Approximate values from a learned model for real and hypothetical materials (not calculations)

We ran ML-r2SCAN on amorphous SiO2/HfO2 with an oxide layer of 75% Ti and 25% Ce (remark: a learned potential made the glass; this method failed a lab check; the HfO2 is largely crystalline) and found that its V<sub>t</sub> shift is -0.299 V.